A fitted model's guesses for possibly hypothetical materials

We ran ML-r2SCAN+rVV10 with HSE06 band edges on rhombohedral AlF3 (10-14) deposited on cubic CaS (100) and found that its conduction band offset ΔEc (positive if lower in CaS) is 1.2 eV.

When La5Cu2Ge4Pt14 (space group I4/mmm) is calculated with ML-r²SCAN, the longitudinal sound velocity vL is 4.0 km/s.

When La5Au2Al (space group I4/mcm) is calculated with ML-r²SCAN, the estimated band gap including spin-orbit coupling is 0.0 eV.

We ran ML-r²SCAN on Co5Ti3S8 (space group R-3m) and found that its cohesive energy Ec is 4.8 eV/atom.

When C15H16IVO3 (space group P2_1) is calculated with ML-r2SCAN+SOC, the energy separation of the spin-split valence bands is 3.3 meV.

We ran ML-r2SCAN with HSE06's shift on melt-quenched amorphous Ga0.39In0.36Zn0.16Sn0.09O1.465 (remark: a learned potential made the glass; this method failed a lab check) and found that its n (λ = 633 nm) is 2.03.

We ran ML-r²SCAN on Ta17Nb2Si8Mo3W2 (space group P1) and found that its crystallographic density Dx is 13 g/cm³.

When CaLa2AlH11 (space group Cm) (at 300 K) is calculated with ML-r²SCAN, the 50% thermal conductivity accumulation frequency is 55 cm⁻¹.

We ran ML-r²SCAN on Th4FeC3 (space group Amm2) and found that its abs((N_↑ − N_↓)/(N_↑ + N_↓)) at EF is 1 %.

We ran ML-r2SCAN+rVV10 shifted to the HSE06 gap on Tl2SrNpBr6 (space group R3) and found that its long-wavelength Δn is 0.019.

When BaPd(PO4)2 (space group C2/m) is calculated with ML-HSE, the αe is 18 Å³ per formula unit.

We ran ML-r2SCAN+rVV10 on hexagonal MoN (10-10) with a tetragonal Zr2Si (001) overlayer and found that its ΔΦ (Zr2Si relative to MoN) is -0.2 eV.

We ran ML-r²SCAN on LaF3 (space group P-3c1) and found that its c-axis hole effective mass is 3 m_e.

We ran ML-r2SCAN with HSE06 band edges on Al on Hf's site in HfO2 (space group P21/c) (in the growth that favours it most) (remark: further charges may be stable) and found that its formation energy E_f of the defect with charge 0 for a Fermi level at the top of the valence band is 2.9 eV.

We ran ML-r²SCAN on Hf4Zr2S6O3 (space group I4mm) and found that its minimum unscreened plasma frequency is 0.7 eV.

When SrGeSeS (space group Pmm2) is calculated with ML-r2SCAN+rVV10, the atomisation energy per atom including spin-orbit effects is 4.2 eV/atom.

When Mn(NO4)Cl (space group P1) is calculated with ML-HSE, the αe is 10 Å³ per formula unit.

When H(i) in As4S4 (space group P2_1/c) is calculated with ML-r2SCAN+rVV10, against HSE06's band edges, the deepest defect level measured from the nearest band edge is 1.2 eV.

We ran ML-r²SCAN on Y15Sc5Cr3As8Se (space group Pccm) and found that its stiffness coefficient c11 is 141 GPa.

We ran ML-r²SCAN on ZrRh3C (space group Pm-3m) and found that its mean sound speed is 3.2 km/s.

We ran ML-r2SCAN with HSE06 band edges on interstitial H in Cu2MgSiSe2S2 (space group Fmm2) (in the growth that favours it most) (remark: further charges may be stable) and found that its formation energy E_f of the defect with charge -1 for a Fermi level at the top of the valence band is 3.0 eV.

When Cu5Si (space group P-62m) is calculated with ML-r²SCAN, the CIE L* is 84.

When ScIr2Ga9 (space group P6/mmm) is calculated with ML-r²SCAN, the stiffness coefficient c13 is 73 GPa.

When KAu(N3)4 (space group C2/c) is calculated with ML-r2SCAN+SOC, the energy separation of the spin-split valence bands is 0.0 meV.